Machine-learning estimates (not simulated directly).

With ML-r²SCAN, we obtain for Ba8AgAu5 [I-4] a bulk modulus B of 24 GPa. With ML-r²SCAN+rVV10, we obtain for Pt₃Te₂ [Cmcm] a bulk modulus B of 139 GPa.